Estimates, from a fitted model

For each compound: ML-estimated band gap [eV]; ML-estimated atomic volume [Å³]
Ba0.9Cs0.1S (barium cesium sulfide) | 3.70 33.1
SnHg3AsO4 | 2.18 18.06
Cu2Sn0.05Si0.95S3 | 2.27 17.94
NaB3CdO6 | 4.04 11.22
Ca1.96Ba0.04SiS4 (Pnma, #62) | 3.74 24.1
Si0.97Ge0.03 | 1.08 20.2
Hf0.32Ti0.68Se2 (hafnium titanium selenide) | 0.17 22.6
Rb2Li0.08Cu0.92Cl4 (rubidium lithium copper chloride) | 1.88 29.2